Estimates for ideal, clean interfaces

Crystal & Method & Remark & Work of separation [J/m²] \\
\hline
film of rhodium monotelluride (10$\bar{1}$0) on indium(110) & ML-predicted r²SCAN+rVV10 & - & 1.27 \\
film of zirconium disilicide (021) on MnGa(001) & ML-predicted r²SCAN+rVV10 & - & 3.18 \\
film of lanthanum antimonide (100) on LaMg$_3$(111) & ML-predicted r²SCAN+rVV10 & - & 1.18 \\
film of AuSn$_4$(010) on LaPd$_3$(100) & ML-predicted r²SCAN+rVV10 & - & 2.78 \\
film of cadmium(10$\bar{1}$0) on scandium arsenide (100) & ML-predicted r²SCAN+rVV10 & - & 0.91 \\
film of TiW(100) [bcc (100)] on beryllium oxide (11$\bar{2}$0) & ML-predicted r²SCAN+rVV10 & this method failed a lab check: work of separation & 2.29 \\
film of titanium diselenide (0001) on Nb$_4$N$_5$(100) & ML-predicted r²SCAN+rVV10 & - & 1.05 \\
film of dicobalt silicide (100) on silicon(110) & ML-predicted r²SCAN+rVV10 & this method failed a lab check: work of separation & 4.41 \\
film of copper indium sulfide (101) on Ba$_4$Ta$_2$O$_9$(0001) & ML-predicted r²SCAN+rVV10 & - & 0.6 \\
F-43m LiZnP(110) on P63/mmc TlInS2(10-12) & ML-predicted r²SCAN+rVV10 & - & 0.78 \\
film of ThNi$_2$(10$\bar{1}$1) on ZrNi$_3$(10$\bar{1}$0) & ML-predicted r²SCAN+rVV10 & - & 3.65 \\
P63mc BeO(11-20) on P-3m1 CaMg2Bi2(10-11) & ML-predicted r²SCAN+rVV10 & - & 0.39 \\